Estimates for ideal, clean interfaces

## Ta(110) bonded to TaN(10−10) (tungsten carbide type)
ML-r2SCAN+rVV10 results
remark: this method has passed no lab check, and failed one on pairs that react
W_sep: 4.15 J/m^2

## Fm-3m Al(100) on P6/mmm LaGa2(0001)
ML-r2SCAN+rVV10 results
W_sep: 2.16 J/m^2

## rhombohedral KNdTe2(10-11)/hexagonal SrAgP(10-10) junction
ML-r2SCAN+rVV10 results
W_sep: 0.71 J/m^2

## Al(111) on Bi2O3(−101) (bismite structure)
ML-r2SCAN+rVV10 results
remark: this method failed a lab check: a work of adhesion's change between two substrates
W_sep: 1.15 J/m^2